In0.3125Ga0.6875As0.25Sb0.75/GaAs0.5Sb0.5 heterojunction on GaSb(001)
functional: ML-HSE06+SOC
remark: this method failed a lab check
conduction band offset Ec(GaAs0.5Sb0.5) − Ec(In0.3125Ga0.6875As0.25Sb0.75): -0.08 eV

GeP4Se7 (P-3m1, No. 164)
functional: ML-HSE06+D3
estimated energy band gap: 0.55 eV

iridium(001) deposited on indium oxide (110) (bixbyite structure)
functional: ML-r2SCAN+rVV10 with HSE06 band edges
n-type SBH: -0.03 eV

Zr15VC16 (Cmmm, No. 65), (0 6 1) slab
functional: an ML model of the study of adsorption in HSE06 (starting from r2SCAN+rVV10's structures)
adsorption energy E_ads of O at the HSE06 level: -0.38 eV